Estimates, from a fitted model

ML-estimated band gap E_g [electron volts]
Ca₃NI₃ (I4₁32) 3.23
K₄Se₂Cl₁₀O 2.70
Zr₀.₂₅Ti₀.₇₅Se₂ (P3̄m1) 0.12
Zn₀.₉₄Co₀.₀₆O 3.32
K₂CsSb₃P₂O₁₄ 4.19
SrMo₀.₉₅Ir₀.₀₅O₄ 3.52
Zn₀.₆₃Co₀.₃₇S 2.22
PtSe 0.76
Dy0.5Nd1.5TeO2 2.30
Sb1.4P0.6O3 3.85
AgNd₂RbTe₄ (Cmcm) 1.29
Ga₁.₇₇Cu₀.₂₃Se₂.₆₅ 1.92
SrGdCuSe1.8S1.2 2.12
Dy₀.₉₅Sm₀.₀₅P₅ 0.71
SnCs₂As₂Se₆ 1.48
SbSe₇BrF₆ 2.06
ordered Ba₃Ag₂Se₀.₅S₃.₅ 2.49
Na₂.₈₅Ag₀.₁₅SbTe₃ 1.35
Nb₃ErAg₁₀S₈Se₆ 1.99
Hg₀.₉₇Be₀.₀₃Se 0.48
Pd₀.₉₆Pt₀.₀₂Bi₀.₃₂Al₀.₇Ag₀.₀₃Se₀.₉₄S₀.₀₂ 1.03
HoLiS₂ 3.50
HgRbBr₃ 3.02
Cr2As4Se13 0.89